| crystal | symmetry | case | method | remark | result |
|---|---|---|---|---|---|
| amorphous Hf82K15Zr3 oxide | - | - | ML-r2SCAN with HSE06's shift | a learned potential made the glass; this method failed a lab check | estimated optical band gap E_g from the Tauc plot 5.5 eV |
| Ag2HgS4Ti | Pmn21, No. 31 | Ga incorporated on the Ti sublattice, in the growth that favours it most | ML-r2SCAN with HSE06 band edges | further charges may be stable | ΔH_f (E_F = E_VBM + E_g/2) 0.3 eV |
| junction between PbZrO3 and BiScO3 on a (001) PbHfO3 substrate | - | - | an ML model of a dielectric-dependent hybrid + SOC | this method failed a lab check | valence band offset E_v(PbZrO3) − E_v(BiScO3) 0.2 eV |
| Pd6PtZn5 | Immm | (103) surface | ML-r²SCAN | - | work function 4.6 eV |
| IPr4Te3 | I4/mmm, No. 139 | - | ML-r²SCAN | 4f levels left out | estimated VBM–CBM gap 0.0 eV |
| FeAs in contact with SiGe(001) | - | - | ML-r2SCAN with HSE06 band edges | this method failed a lab check | n-type barrier height 0.7 eV |
| ZrCo6Si6 | P6/mmm | - | ML-r²SCAN | - | K_0 223 GPa |
| Bi2CrCu2 | I4/mmm, No. 139 | - | ML-r²SCAN | - | estimated VBM–CBM gap 0.0 eV |
| GeHfNa2O5 | P21/c, No. 14 | - | ML-r²SCAN | - | Tr(κ_L)/3 of the isotopically pure material at 300 K (BTE, r2SCAN functional) 2.5 W/m·K |
| C18H18Br2O10 | P-1, No. 2 | - | ML-r²SCAN | - | modulus of elasticity in shear 6 GPa |
| C5Cs2Mo5O31V6 | P212121, No. 19 | - | ML-r2SCAN+U | - | ΔE_f -2.1 eV/atom |
| Rb4HCl2F | P2/m | (001) surface, from the bulk band edges | ML-HSE06 | - | E_vac − E_VBM 5.0 eV |
| MnNiPd2 | Pmmn, No. 59 | - | ML-r²SCAN | - | modulus of elasticity in shear 63 GPa |
| melt-quenched amorphous Se51Si38Sb11 | - | - | ML-r2SCAN+D3 | a learned potential made the glass | ΔE_form -0.2 eV/atom |
| H7Li3Pd2 | I4/mmm, No. 139 | - | ML-r²SCAN | - | modulus of elasticity in shear 35 GPa |
| (010) Ga2PtY8 surface | C2/m, No. 12 | - | ML-r²SCAN | - | work function 3.2 eV |
| Ca3NiO4 | I4/mcm, No. 140 | - | ML-HSE06 | - | estimated VBM–CBM gap 3.6 eV |
| Mg2Ge(110) [Fm-3m]/PbF2(110) [Fm-3m] interface, lattice match 2 | - | - | ML-r2SCAN+rVV10 | this method failed a lab check | interfacial work of separation 1.4 J/m2 |
| Ag3Se3Sr | R-3, No. 148 | - | ML-r²SCAN | - | estimated VBM–CBM gap 0.0 eV |
| interface between Pt3Sn(111) and NaTaO3(120) | - | - | ML-r2SCAN+rVV10 with HSE06 band edges | - | n-type barrier height 0.6 eV |
| (11-20) Ag2Ta3 surface | P63/mmc, No. 194 | - | ML-r2SCAN+rVV10 | - | work function 4.6 eV |
| (001) Cs4NbSe12Ta3 surface | P-1, No. 2 | - | ML-r²SCAN | - | γ_surf 0.1 J/m2 |
| melt-quenched amorphous La2O3-B2O3-Nb2O5-HfO2 (molar ratio 35.7:22.6:15.7:26.1) | - | - | ML-r2SCAN+rVV10 | a learned potential made the glass | density (d) 5.7 g/cm^3 |
| melt-quenched amorphous Si0.91Ca0.09O0.39N1.01 | - | - | ML-r2SCAN+rVV10 | a learned potential made the glass | density (d) 2.9 g/cm^3 |